Predictions of a model fitted to DFT (not simulated directly).

ML-DFT (r2SCAN) run on Sr₂Pt₃ZnSb₄ (space group #115) (remark: probably metallic, and in good metals electrons carry most of the heat) finished: minimum lattice thermal conductivity = 0.452 W/(m K)